| Crystal | Space group | Functional | Remark | Result |
|---|---|---|---|---|
| CaScRh2 | P4/mmm | ML-r²SCAN | - | imaginary part of the dielectric function at 633 nm 10.2 |
| glassy ZnSiWOx (Zn:Si:W = 47:32:21) | - | ML-r²SCAN with HSE06's shift | a learned potential made the glass; this method failed a lab check | refractive index n at λ = 633 nm 1.774 |